Approximate values from a learned model for possibly hypothetical materials

## In0.875Ga0.125As/Al0.625Ga0.375As0.8125Sb0.1875 heterostructure, pseudomorphic on GaAs(001)
ML-HSE06+SOC results
remark: this method failed a lab check
conduction band offset of the second layer with respect to the first layer: 0.88 eV

## NiPd on amorphous SiO2
ML-r2SCAN results
remark: a learned potential made the glass
work of separation W_sep without relaxation: 0.53 J m-2

## tetragonal AlRuLu2 (P4/mmm)
ML-r2SCAN, quasi-harmonic to first order results
direction-averaged linear expansion coefficient αL(300 K) computed with the r2SCAN functional: 9.4 ppm/K

## ScTi2N2 (C2/m), (001) surface
ML-r2SCAN results
work function φ: 3.04 eV